Estimates for ideal, clean interfaces

Pm-3m YZn(111) on Fm-3m CaF2(111) | ML-predicted r2SCAN+rVV10 (remark: this method failed a lab check: work of separation) | work of separation per unit area 0.7 J/m²